Estimates for ideal, clean interfaces

ML-r2SCAN+rVV10 run on Fm-3m Al(110) on I4/m Nb4N5(100) finished: work of separation per unit area = 1.91 J/m2
ML-r2SCAN+rVV10 run on GeTe (100) [Fm3̄m] covered by Ti (101̄1) [P6₃/mmc] (remark: this method failed a lab check: work of separation) finished: work of separation per unit area = 2.87 J/m2
ML-r2SCAN+rVV10 run on RuAl (110) on MoB₂ (011̄2) (remark: this method has passed no lab check, and failed one on pairs that react) finished: interface separation energy = 3.94 J/m2
ML-r2SCAN+rVV10 run on RbNdS₂ (0001) [R3̄m] covered by Li₂S (110) [Fm3̄m] finished: work of separation per unit area = 0.19 J/m2
ML-r2SCAN+rVV10 run on I4/mcm Cr5B3(112) on Pnma Pt3Ge2(001) finished: work of separation per unit area = 3.61 J/m2
ML-r2SCAN+rVV10 run on Si (100) [Fd3̄m] covered by NiSi₂ (111) [Fm3̄m] (remark: this method failed a lab check: work of separation) finished: work of separation per unit area = 1.92 J/m2
ML-r2SCAN+rVV10 run on CaMg₂N₂ (101̄1) [P3̄m1] covered by TiH₂ (101) [I4/mmm] (remark: this method failed a lab check: work of separation) finished: work of separation per unit area = 1.04 J/m2
ML-r2SCAN+rVV10 run on ThSe (100) [Fm3̄m] covered by InTe (100) [Fm3̄m] finished: work of separation per unit area = 1.28 J/m2